Compound & Space group & Case & Theory & Remark & Result \\
\hline
cubic SrHg (100) on a cubic LaTe (100) substrate & - & - & ML-r2SCAN+rVV10 & this method failed a lab check & work of separation (WoS) 1.1 J m⁻² \\
FeBe4Sn & F-43m, #216 & - & ML-DFT (r2SCAN) & - & ρ(300 K) 44 micro-ohm cm \\
Ba16Si17C34 & F-43m & Ba migration by the vacancy mechanism, path: the easiest & ML-r2SCAN on a learned potential's paths & - & diffusion barrier 1.4 eV \\
(ZnO)0.718(Li2O)0.282 glass & - & - & ML-r2SCAN+rVV10 & a learned potential made the glass & modulus of elasticity in tension 80 GPa \\
Ga6Co3Sn3Bi3As7 & P-4m2, #115 & - & ML-r2SCAN+rVV10 & - & ħω_p 2.2 eV \\
MnRu3Al4 & P4/mmm & (101) surface & ML-DFT (r2SCAN) & - & DFT-r2SCAN adsorption energy of atomic hydrogen -0.8 eV \\
Ta2FeSi & Fm-3m & (110) surface & ML-RPBE & - & Ead of C using RPBE 0.8 eV \\
Zr7Al & P4/mmm & - & ML-DFT (r2SCAN) & - & shear elastic modulus 37 GPa \\
Ca5Cu2Mg & I4/mcm, #140 & (312) surface plane & ML-DFT (r2SCAN) & - & workfunction 2.9 eV \\
Mn2VS3 & Pmmn, #59 & sulfur interstitial (S_i), growth conditions most conducive to defect formation & ML-r2SCAN+rVV10 with HSE06 band edges & further charges may be stable & defect formation energy with EF halfway between the VBM and CBM 1.4 eV \\
Sr3Hf/amorphous ZrO2 interface & - & - & ML-DFT (r2SCAN) & a learned potential made the glass & W_sep (unrelaxed) 3.3 J m⁻² \\
PbSiC2 & P-4m2, #115 & (112) surface plane & ML-DFT (r2SCAN) & - & ionization potential 4.8 eV \\
Ge79As21 glass (at.%) & - & - & ML-r2SCAN+rVV10 & a learned potential made the glass & modulus of elasticity in tension 65 GPa \\
Ni3CoO4 & Cmmm, #65 & - & ML-B3LYP & without LO-TO splitting & top zone-centre optical mode 537 cm⁻¹ \\
Ta6Po3SbPb4C4S4 & P2_1/m, #11 & - & ML-r2SCAN+rVV10 & - & ħω_p 3.0 eV \\
SrZnCd28Si2Te34 & C2/c, #15 & - & ML-hybrid DFT (HSE06) & - & predicted electronic band gap 1.3 eV \\
CaAl2Si4O12 & C2, #5 & T = 300 K & ML-r2SCAN+U & - & isotope-pure lattice thermal conductivity (LTC) 8 W m-1 K-1 \\
BaCaSn2Te2O12 & P-3, #147 & - & ML-hybrid DFT (HSE06) & - & εs 10 \\
MgS0.1875Se0.8125/In0.5Ga0.5As on ZnTe(001) & - & - & ML-HSE06+SOC & this method failed a lab check & VBO (MgS0.1875Se0.8125 relative to In0.5Ga0.5As) -1.8 eV \\
Sr0.5Pb0.5ZrO3/Ba0.5Pb0.5SnO3 heterostructure, coherently strained to (001)-oriented LaScO3 & - & - & an ML model of a dielectric-dependent hybrid+SOC & this method failed a lab check & VBO (Sr0.5Pb0.5ZrO3 relative to Ba0.5Pb0.5SnO3) 0.9 eV \\
Al9Ge4B3Se42 & Fm-3m & (111) surface & an ML model of the study of adsorption in HSE06 (starting from r2SCAN+rVV10's structures) & - & DFT-HSE06 adsorption energy of atomic sulfur 0.2 eV \\
CoZn & P4/mmm & (111) surface & ML-DFT (r2SCAN) & - & workfunction 4.5 eV \\
Ge28Si33Te9S30 glass (at.%) & - & - & ML-r2SCAN+rVV10 & a learned potential made the glass & ρ 3.4 g/cm³ \\
MgHfMo3O12 & P2_13, #198 & (100) surface plane & an ML model of the study of adsorption in HSE06+D4 (starting from r2SCAN's structures) & - & adsorption energy ΔE_H calculated with HSE06+D4 -0.4 eV \\
cubic LaMg (100) on top of rhombohedral NaInSe2 (10-14) & - & - & ML-r2SCAN+rVV10 with HSE06 band edges & this method failed a lab check & Schottky barrier Φn -0.1 eV \\
Tm5Cu3Sn3Sb9 & P6_3/mcm, #193 & - & ML-DFT (r2SCAN) & - & unscreened plasma frequency ωp from the r²SCAN functional 3.1 eV \\
InAs0.75P0.25/In0.875Al0.125As heterostructure, coherently strained to (001)-oriented In0.875Al0.125As & - & - & ML-HSE06+SOC & this method failed a lab check & VBO (InAs0.75P0.25 relative to In0.875Al0.125As) 0.0 eV \\
hexagonal BN (0001) on an orthorhombic CdP2 (100) substrate & - & - & ML-r2SCAN+rVV10 & this method failed a lab check & work of separation (WoS) 0.3 J m⁻² \\
Hg2MgC6O6N6 & R-3, #148 & oxygen vacancy (V_O) & ML-DD-RSH-CAM & further charges may be stable & (0/−) acceptor level above the valence band 4.8 eV \\
Ni3MnS4 & P3_112, #151 & - & ML-r2SCAN+U & - & incompressibility 78 GPa \\
single-layer ZrS3 in contact with Ti2CCl2 & - & - & ML-r2SCAN+rVV10 with HSE06 band edges & this method failed a lab check & Schottky barrier Φn 0.2 eV \\
Al4Cu2Te8PbAu2S2 & P-1 & Au vacancy, in the growth that favours it most & ML-r2SCAN+rVV10 with HSE06 band edges & further charges may be stable & defect formation energy with EF halfway between the VBM and CBM 0.1 eV \\